Approximate values from a learned model (not first-principles results):

H dissolved in Rh at 900 K by ML-r²SCAN -> intergranular segregation free energy -0.36 eV
AlxGa1−xP (x = 0.5)/In0.125Ga0.875As0.8125P0.1875 heterojunction on a (001) GaP substrate by ML-HSE06 + spin-orbit coupling (remark: this method failed a lab check) -> conduction band lineup (In0.125Ga0.875As0.8125P0.1875 measured from Al0.5Ga0.5P) 0.15 eV
(11-21) Cu4Mn3Ge2 surface (P-62m, #189) by ML-r²SCAN -> r²SCAN adsorption energy of F -1.27 eV
C15H12ClNO2 (C2, #5) by ML-r2SCAN+rVV10 -> electron effective mass 6.8 m₀
orthorhombic KO(110) on cubic C(110), coincidence cell 3 by ML-r2SCAN+rVV10 with HSE06 band edges -> valence band lineup (KO measured from C) 0.13 eV
Al4Sb3As (P-43m, #215) by ML-r2SCAN+rVV10 -> direction-averaged coefficient of linear thermal expansion (CLTE) at 300 K 4.5 ppm/°C
GaBN2 (Pm, #6) by ML-r²SCAN (remark: without LO-TO splitting) -> highest optical phonon frequency at Γ 1301 1/cm
CaHfxSn1−xO3 (x = 0.25)/KNbO3 heterojunction on a (001) LaGaO3 substrate by an ML model of a dielectric-dependent hybrid + spin-orbit coupling (remark: this method failed a lab check) -> conduction band lineup (KNbO3 measured from CaHf0.25Sn0.75O3) -2.31 eV
Ti12Bi15SrO48 (P1, #1) by ML-r²SCAN -> electron effective mass 5.2 m₀
HfZn2 in contact with GaAs(001) by ML-r²SCAN -> specific interfacial energy 0.33 J/m^2
Al2NaSiAs (P3m1, #156), temperature: 300 by ML-r2SCAN+rVV10 -> average lattice thermal conductivity κ_L at 300 K without isotope scattering (Boltzmann transport equation, r2SCAN) 6.0 W m⁻¹ K⁻¹
V2ScGdO8 (I-4m2, #119) by ML-r2SCAN+U -> estimated electronic band gap 3.12 eV
InOs/a-HfO2 interface by ML-r²SCAN (remark: a learned potential made the glass; this method failed a lab check) -> EWF 3.95 eV
CrFeB (C2/m), (110) surface by ML-r²SCAN -> WF 4.49 eV
SrB4Se7 (Pmn2_1, #31) by ML-r²SCAN -> shear modulus μ 39.9 GPa
GaP1−xSbx (x = 0.3125)/AlP heterojunction on a (001) GaP0.6875Sb0.3125 substrate by ML-HSE06 + spin-orbit coupling (remark: this method failed a lab check) -> conduction band lineup (AlP measured from GaP0.6875Sb0.3125) -0.67 eV